Pm-3m MgAu(111) on I4/mcm AgAuF4(100) by ML-r2SCAN+rVV10 (remark: this method failed a lab check) → work of separation 3.2 J/m²
rhombohedral Ni$_{2}$MnTi$_{3}$Sb$_{6}$O$_{24}$ (R3) by ML-r2SCAN+U → energy of formation -2.0 eV/atom
tetragonal ScY$_{3}$Cs$_{12}$Te$_{12}$ (P$\bar{4}$2$_{1}$c) by ML-DD-RSH-CAM with spin-orbit coupling → predicted band gap 3.6 eV
GaAs/GaAsP (P fraction 0.0625) heterojunction, strained to GaAs (110) by ML-HSE06+SOC (remark: this method failed a lab check) → electron barrier from the first layer into the second 0.0 eV